{"compound": "titanium vanadium sulfide Ti2VS4", "space_group": "Fdd2", "system": "(311) facet", "method": "ML-r²SCAN+U", "surface formation energy [J/m^2]": 0.90}
{"compound": "monosodium phosphoramidate (NaPO3NH3)", "space_group": "R-3", "system": "(14-50) facet", "method": "ML-r²SCAN+rVV10", "surface formation energy [J/m^2]": 0.51}
{"compound": "calcium zirconium ruthenium oxide Ca8ZrRu7O24", "space_group": "I4/m", "system": "(121) facet", "method": "ML-r²SCAN", "surface formation energy [J/m^2]": 1.41}
{"compound": "Lu5Pb3Ge", "space_group": "Cmc21", "system": "(110) surface", "method": "ML-r²SCAN", "surface formation energy [J/m^2]": 1.06}
{"compound": "Ba-Ru-Zn compound BaRuZn3", "space_group": "Imma", "system": "(121) facet", "method": "ML-r²SCAN", "surface formation energy [J/m^2]": 0.92}
{"compound": "BaSr2Ca2Si2N6", "space_group": "C2/m", "system": "(11-2) surface", "method": "ML-r²SCAN", "surface formation energy [J/m^2]": 0.88}
{"compound": "Zr2SiO6 (101)", "space_group": "P21/c", "method": "ML-r²SCAN+rVV10", "surface formation energy [J/m^2]": 1.39}
{"compound": "CdInPb3Dy", "space_group": "P-6", "system": "(0001) surface", "method": "ML-LDA", "surface formation energy [J/m^2]": 0.59}
{"compound": "ruthenium germanide Ru3Ge", "space_group": "Pbam", "system": "(021) facet", "method": "ML-r²SCAN", "surface formation energy [J/m^2]": 2.00}
{"compound": "Mn2SbO3", "space_group": "Cmc21", "system": "(010) surface", "method": "ML-r²SCAN", "surface formation energy [J/m^2]": 0.41}
{"compound": "lithium titanium telluride LiTi4Te8", "space_group": "F-43m", "system": "(111) facet", "method": "ML-GGA-PBEsol", "surface formation energy [J/m^2]": 0.28}
{"compound": "LaZnO2", "space_group": "Pmm2", "system": "(001) surface", "method": "ML-r²SCAN", "surface formation energy [J/m^2]": 0.76}